Machine-learning estimates, not calculations

When WSi2(110) (I4/mmm) covered by Nb3Sn(100) (Pm-3n) is calculated with ML-r2SCAN+rVV10, the work of separation per unit area is 3.64 J m-2. When YSi(010) (Cmcm) covered by MoO2(101) (P42/mnm) is calculated with ML-r2SCAN+rVV10, the work of separation per unit area is 2.94 J m-2. When Sr3P2O8(0001) (R-3m) covered by SrPd5(0001) (P6/mmm) is calculated with ML-r2SCAN+rVV10 (remark: this method failed a lab check: work of separation), the work of separation per unit area is 1.16 J m-2. We ran ML-r2SCAN+rVV10 on an Ag(001) coating on KMgF3(110) (remark: this method failed a lab check: a work of adhesion's change between two substrates) and found that its interface separation energy is 0.46 J m-2. We ran ML-r2SCAN+rVV10 on CuPd(110) on YB-ended YB2(11−21) (aluminium diboride structure) (remark: this method has passed no lab check, and failed one on pairs that react) and found that its interface separation energy is 3.57 J m-2. We ran ML-r2SCAN+rVV10 on Pnma HfSi(001) on Pm-3m CoAl(110) and found that its work of separation per unit area is 3.06 J m-2. When TiGe2(010) (Fddd) covered by Nb5N6(0001) (P63/mcm) is calculated with ML-r2SCAN+rVV10, the work of separation per unit area is 2.38 J m-2. When Fm-3m Ag(100) on Cmcm BaPdS2(110) is calculated with ML-r2SCAN+rVV10 (remark: this method failed a lab check: work of separation), the work of separation per unit area is 0.78 J m-2. We ran ML-r2SCAN+rVV10 on NbIr(100) (P4/mmm) covered by V6Si5(011) (Ibam) and found that its work of separation per unit area is 4.62 J m-2. We ran ML-r2SCAN+rVV10 on CaBr2(110) (Pnnm) covered by AlPO4(0001) (P3121) and found that its work of separation per unit area is 0.59 J m-2. When Ga(001) (Cmce) covered by ScS(100) (Fm-3m) is calculated with ML-r2SCAN+rVV10, the work of separation per unit area is 1.13 J m-2. We ran ML-r2SCAN+rVV10 on MoS2(0001) (R3m) covered by SrPd5(10-10) (P6/mmm) (remark: this method failed a lab check: work of separation) and found that its work of separation per unit area is 1.23 J m-2. When P3121 GaPO4(0001) on Cmcm Ca3VN3(010) is calculated with ML-r2SCAN+rVV10, the work of separation per unit area is 2.63 J m-2. We ran ML-r2SCAN+rVV10 on SiO2(001) (P41212) covered by BaSnF6(01-12) (R-3) and found that its work of separation per unit area is 1.94 J m-2. When Ag(001) on LiGaO2(010) (β-NaFeO2 structure) is calculated with ML-r2SCAN+rVV10 (remark: this method failed a lab check: a work of adhesion's change between two substrates), the interface separation energy is 0.89 J m-2. We ran ML-r2SCAN+rVV10 on NiTe2(0001) (P-3m1) covered by YCo5(10-10) (P6/mmm) and found that its work of separation per unit area is 2.37 J m-2. When a Ga(010) coating on LaInO3(100) is calculated with ML-r2SCAN+rVV10 (remark: this method failed a lab check: a work of adhesion's change between two substrates), the interface separation energy is 1.47 J m-2. We ran ML-r2SCAN+rVV10 on LaRh(010) (Cmcm) covered by Al(111) (Fm-3m) and found that its work of separation per unit area is 2.01 J m-2. When MgAl2C2(0001) (P-3m1) covered by PtTe(0001) (R-3m) is calculated with ML-r2SCAN+rVV10 (remark: this method failed a lab check: work of separation), the work of separation per unit area is 0.82 J m-2. When FePt(001) (P4/mmm) covered by ThTe(110) (Pm-3m) is calculated with ML-r2SCAN+rVV10, the work of separation per unit area is 3.36 J m-2. We ran ML-r2SCAN+rVV10 on R-3m Bi3Se4(0001) on P-421c Pd4Se(001) and found that its work of separation per unit area is 1.99 J m-2. We ran ML-r2SCAN+rVV10 on MgIn2S4(100) (Fd-3m) covered by CrB4(101) (Pnnm) (remark: this method failed a lab check: work of separation) and found that its work of separation per unit area is 1.29 J m-2. We ran ML-r2SCAN+rVV10 on ThN(111) (Fm-3m) covered by Cr2AlC(10-10) (P63/mmc) and found that its work of separation per unit area is 2.38 J m-2. We ran ML-r2SCAN+rVV10 on YPtSb(110) (F-43m) covered by CuAlS2(110) (I-42d) and found that its work of separation per unit area is 1.06 J m-2. When I-42d CuBSe2(103) on C2/c Ta2O5(111) is calculated with ML-r2SCAN+rVV10, the work of separation per unit area is 0.56 J m-2. We ran ML-r2SCAN+rVV10 on Mg2Si(110) (Fm-3m) covered by Nb2GaC(10-10) (P63/mmc) (remark: this method failed a lab check: work of separation) and found that its work of separation per unit area is 1.72 J m-2. When Sc2O2S(0001) (P63/mmc) covered by Mo3Si(111) (Pm-3n) is calculated with ML-r2SCAN+rVV10 (remark: this method failed a lab check: work of separation), the work of separation per unit area is 1.95 J m-2. We ran ML-r2SCAN+rVV10 on Ba2MgWO6(110) (Fm-3m) covered by GaAs(110) (F-43m) and found that its work of separation per unit area is 0.74 J m-2. We ran ML-r2SCAN+rVV10 on a Pb(001) coating on PtSi(210) (remark: this method has passed no lab check, and failed one on pairs that react) and found that its interface separation energy is 1.37 J m-2. When TiS2(0001) (P-3m1) covered by Ge(111) (Fd-3m) is calculated with ML-r2SCAN+rVV10, the work of separation per unit area is 0.87 J m-2. When ScSb(100) (Fm-3m) covered by MgAu(110) (Pm-3m) is calculated with ML-r2SCAN+rVV10, the work of separation per unit area is 1.18 J m-2. We ran ML-r2SCAN+rVV10 on I4/mcm Mo5Si3(110) on Pnnm CrB4(001) and found that its work of separation per unit area is 4.18 J m-2.